Machine-learning estimates, not calculations

| compound | symmetry | system | functional | result |
|---|---|---|---|---|
| h-BN | P6$_3$/mmc | (S$_\text{N}$–Ge$_\text{B}$) defect complex | surrogate hybrid DFT (HSE06) | binding energy (positive if they attract) (Ge_B(-1) + S_N(+1) → Ge_B–S_N(0)) 2.25 eV |
| bixbyite In2O3 | Ia-3 | Br on O's site next to interstitial Cr | ML-hybrid DFT (HSE06) | binding energy (positive if they attract) (Fermi level at mid-gap) -0.78 eV |
| baddeleyite-type HfO$_2$ | - | (N$_\text{i}$–Sn$_\text{Hf}$) defect complex | ML-hybrid DFT (HSE06) | binding energy (positive if they attract) (between neutral defects) 0.17 eV |
| wurtzite AlN | P63mc | B on Al's site next to interstitial O | estimated hybrid DFT (HSE06) | binding energy (positive if they attract) (B_Al(0) + O_i(0) → B_Al–O_i(0)) 0.98 eV |
| 4H-SiC | P63mc | Ni on Si's site next to a vacancy of Si | ML-predicted hybrid DFT (HSE06) | binding energy (positive if they attract) (Ni_Si(-1) + v_Si(-1) → Ni_Si–v_Si(-2)) 0.11 eV |
| wurtzite GaN | P6$_3$mc | (K$_\text{i}$–Fe$_\text{Ga}$) defect complex | ML-estimated hybrid DFT (HSE06) | binding energy (positive if they attract) (between neutral defects) 1.25 eV |
| alpha-Al$_2$O$_3$ | R$\bar{3}$c | (O$_\text{i}$–Sc$_\text{Al}$) defect complex | estimated hybrid DFT (HSE06) | binding energy (positive if they attract) (between neutral defects) 0.6 eV |
| beta-Ga$_2$O$_3$ | C2/m | (P$_\text{Ga}$–Al$_\text{Ga}$) defect complex | ML-hybrid DFT (HSE06) | binding energy (positive if they attract) (Al_Ga(0) + P_Ga(0) → Al_Ga–P_Ga(0)) 0.04 eV |
| wurtzite ZnO | P63mc | N on O's site next to Sn on Zn's site | ML-estimated hybrid DFT (HSE06) | binding energy (positive if they attract) (N_O(-1) + Sn_Zn(+2) → N_O–Sn_Zn(+1)) 1.81 eV |
| cubic C | Fd$\bar{3}$m | (Y$_\text{C}$–B$_\text{C}$) defect complex | estimated hybrid DFT (HSE06) | binding energy (positive if they attract) (B_C(-1) + Y_C(-1) → B_C–Y_C(-2)) -2.47 eV |